Machine-learning estimates, not calculations

4H-SiC, defect pair of a germanium dopant on a carbon site and a silicon vacancy defect
functional: ML-predicted HSE06 hybrid DFT
remark: shallow levels aren't counted
charge-state transition level (0/+) referenced to the VBM: 0.72 eV

polar orthorhombic HfO2 (space group Pca21, orthorhombic), defect pair of a titanium dopant on a hafnium site and a tungsten dopant on a hafnium site
functional: ML-estimated HSE06 hybrid DFT
remark: shallow levels aren't counted
charge-state transition level (5-/4-) referenced to the VBM: 5.6 eV